In place of calculations or measurements, all entries below give a machine-learned model's estimate of what the named method would yield. Some random noise has been added.

The ML-estimated r2SCAN interface segregation energy (lowest-energy interface site minus semiconductor bulk site) for an interface between Sn and Si(110) containing interstitial Mo (remark: an idealized interface) is about -1.81 eV.
ML-estimated HSE06 puts the neutral binding energy (referenced to the two isolated neutral defects, positive if pairing is favoured) for Hf0.5Zr0.5O2 in hafnia's polar orthorhombic form, with Hf and Zr in alternate (001) planes containing one Mn atom in an interstitial position and one Pd atom in an interstitial position as nearest neighbours at 1.0 eV.
Here the best-site segregation energy (interface minus semiconductor interior) for the Pt3Pb/Si(001) heterointerface hosting the Ti_i defect (remark: an idealized interface) is given by ML-estimated r2SCAN as about -1.83 eV.
For Au(001) on V-ended VB2(0001) (aluminium diboride structure) with 2.2e14 Cl atoms per square centimetre where the two meet (remark: this method has passed no lab check, and failed one on pairs that react), the relaxed adhesion energy (work per area to split the interface, minimized over which surface keeps the impurity) expected from ML-estimated r2SCAN+rVV10 is 2.9 J/m².
